Machine-learning estimates, not calculations

We ran ML-r2SCAN+rVV10 on I4/mcm Ta5Si3(101) on Fm-3m Au(111) and found that its work of separation is 3.2 J/m². When P6/mmm BaAg5(0001) on Cmcm SnSe(010) is calculated with ML-r2SCAN+rVV10 (remark: this method failed a lab check: work of separation), the work of separation is 0.93 J/m². When a Pb(001)/calcite-type MgCO₃(10−14) stack is calculated with ML-r2SCAN+rVV10 (remark: this method failed a lab check: a work of adhesion's change between two substrates), the work of separation is 0.32 J/m². We ran ML-r2SCAN+rVV10 on TlI(010) [Cmcm] with a WSi₂(001) [I4/mmm] overlayer (remark: this method failed a lab check: work of separation) and found that its work of separation is 0.63 J/m². When LaPb₃(111) [Pm-3m] with an Ag₃Sn(100) [Pmmn] overlayer is calculated with ML-r2SCAN+rVV10, the work of separation is 1.41 J/m². When PbTiO₃(100) [P4mm] with a PdP₂O₆(210) [Pmna] overlayer is calculated with ML-r2SCAN+rVV10, the work of separation is 0.96 J/m². We ran ML-r2SCAN+rVV10 on Pm-3m PdCu3(111) on Fm-3m Ni(110) and found that its work of separation is 3.47 J/m². When BaTiF₆(10-10) [R-3m] with a Mo(111) [Im-3m] overlayer is calculated with ML-r2SCAN+rVV10 (remark: this method failed a lab check: work of separation), the work of separation is 0.74 J/m². When AgI(110) [F-43m] with a ScAl₃(110) [Pm-3m] overlayer is calculated with ML-r2SCAN+rVV10 (remark: this method failed a lab check: work of separation), the work of separation is 1.2 J/m². When Ti₅Si₃(0001) [P6₃/mcm] with a Nb₃Au(111) [Pm-3n] overlayer is calculated with ML-r2SCAN+rVV10, the work of separation is 4.45 J/m². When Ca₃AsN(100) [Pnma] with a Si(110) [Fd-3m] overlayer is calculated with ML-r2SCAN+rVV10, the work of separation is 1.69 J/m². When BAs(110) [F-43m] with an AgI(110) [F-43m] overlayer is calculated with ML-r2SCAN+rVV10, the work of separation is 0.58 J/m². When LiNbO₂(0001) [P6₃/mmc] with an Y₂BiO₂(101) [I4/mmm] overlayer is calculated with ML-r2SCAN+rVV10 (remark: this method failed a lab check: work of separation), the work of separation is 1.39 J/m². When CdTe(111)A [F-43m] with a BN(0001) [P6₃/mmc] overlayer is calculated with ML-r2SCAN+rVV10, the work of separation is 0.3 J/m². We ran ML-r2SCAN+rVV10 on Ba₃V₂O₈(01-15) [R-3m] with a TiIr₃(110) [Pm-3m] overlayer (remark: this method failed a lab check: work of separation) and found that its work of separation is 1.45 J/m². When Cccm SrGa2Te4(010) on P63mc ZnO(0001)A is calculated with ML-r2SCAN+rVV10, the work of separation is 1.04 J/m². When Cmcm LaRh(010) on Pm-3m BaMoO3(111) is calculated with ML-r2SCAN+rVV10, the work of separation is 2.28 J/m². When Fm-3m LaBi(100) on Pmn21 WTe2(001) is calculated with ML-r2SCAN+rVV10, the work of separation is 0.48 J/m². We ran ML-r2SCAN+rVV10 on Mg(0001) on MgO(110) (rock salt structure) (remark: this method failed a lab check: a work of adhesion's change between two substrates) and found that its work of separation is 1.49 J/m². When Fm-3m Rb2PtCl6(110) on F-43m VFeSb(110) is calculated with ML-r2SCAN+rVV10, the work of separation is 1.51 J/m². We ran ML-r2SCAN+rVV10 on a Fe(110)/MnP-type PtSi(111) stack (remark: this method has passed no lab check, and failed one on pairs that react) and found that its work of separation is 3.5 J/m². We ran ML-r2SCAN+rVV10 on a CoAl(110)/B-type pentoxide-type Ta₂O₅(111) stack (remark: this method failed a lab check: a work of adhesion's change between two substrates) and found that its work of separation is 1.29 J/m². We ran ML-r2SCAN+rVV10 on HfW₂(110) [Fd-3m] with an Au(110) [Fm-3m] overlayer and found that its work of separation is 4.37 J/m². We ran ML-r2SCAN+rVV10 on Ge(100) [Fd-3m] with a RbTbS₂(10-11) [R-3m] overlayer and found that its work of separation is 0.7 J/m².